Approximate values: calculated results with some random noise added.

Based on approximate HSE06+SOC, the valence band offset E<sub>v</sub>(MgSe) − E<sub>v</sub>(MgS<sub>0.5625</sub>Te<sub>0.4375</sub>) for MgSe/MgS0.5625Te0.4375 on InP(001) is estimated at -0.99 eV.
In approximate dielectric-dependent hybrid+SOC, the valence band offset E<sub>v</sub>(β-AlIn<sub>0.25</sub>Ga<sub>0.75</sub>O<sub>3</sub>) − E<sub>v</sub>(β-Al<sub>1.25</sub>Ga<sub>0.75</sub>O<sub>3</sub>) associated with β-AlGa<sub>0.75</sub>In<sub>0.25</sub>O<sub>3</sub>/β-Ga<sub>0.75</sub>Al<sub>1.25</sub>O<sub>3</sub>, (010) orientation, at the in-plane lattice constant of β-Al<sub>1.25</sub>Ga<sub>0.75</sub>O<sub>3</sub> (remark: this method failed a lab check: barrier for holes) is 0.0 eV.
Approximate HSE06+SOC predicts the valence band offset E<sub>v</sub>(MgS) − E<sub>v</sub>(Hg<sub>0.0625</sub>Zn<sub>0.9375</sub>Se) for MgS/Zn<sub>0.9375</sub>Hg<sub>0.0625</sub>Se, (001) orientation, at the in-plane lattice constant of GaAs to be about -1.68 eV.
Within approximate dielectric-dependent hybrid+SOC, the valence band offset E<sub>v</sub>(β-Al<sub>0.75</sub>Ga<sub>1.25</sub>O<sub>3</sub>) − E<sub>v</sub>(β-Al<sub>0.5</sub>Ga<sub>1.5</sub>O<sub>3</sub>) for β-Ga<sub>1.25</sub>Al<sub>0.75</sub>O<sub>3</sub>/β-Ga<sub>1.5</sub>Al<sub>0.5</sub>O<sub>3</sub>, (−201) orientation, at the in-plane lattice constant of β-Ga<sub>2</sub>O<sub>3</sub> (remark: this method failed a lab check: barrier for holes) comes to -0.22 eV.
